* RuSn6La17O36 [#1]: ML-DFT (r2SCAN) mh* 18.4 m_0
* PtCs2Te8Se8 [#117]: ML-HSE06 with spin-orbit coupling where it matters, averaged at 300 K average hole effective mass (HSE06) 1.09 m_0
* amorphous B65Al32Ba3 oxide: ML-DFT (r2SCAN) (remark: a learned potential made the glass) DC dielectric constant 5.08
* amorphous Si0.79Ta0.21O2.1: an ML model of a learned potential ρ 3.22 g/cc
* Na(110)/MoC(10−10) interface: ML-r²SCAN+rVV10 (remark: this method failed a lab check) interfacial work of separation 1.64 J m⁻²
* Ca2Cu3ZnAl4 [P-4m2], (113) surface: ML-DFT (r2SCAN) energy of sulfur adsorption with the regularized-restored SCAN (r²SCAN) functional -2.49 eV
* CuAlO2 [R-3m], O vacancy: ML-hybrid DFT (HSE06) (remark: further charges may be stable) (1+/0) donor level above the valence band 0.94 eV
* Sc5Si3 on GaN(10-10): ML-r²SCAN with HSE06 band edges (remark: this method failed a lab check) n-type Schottky barrier height 0.75 eV
* Ir3As4S2 [#10]: ML-DFT (r2SCAN) estimated electronic band gap 0.21 eV
* TcMn2Rb3O9 [#13]: ML-DFT (r2SCAN) bulk elastic modulus 48.3 GPa
* HfGe2O6 [#15], germanium-site cobalt, in the growth limit that most favours this defect: ML-r²SCAN with HSE06 band edges (remark: further charges may be stable) defect formation energy at mid-gap 1.46 eV
* PbSn2P2 [R-3m], (01-12) surface: ML-r²SCAN+rVV10 γ_surf 0.55 J m⁻²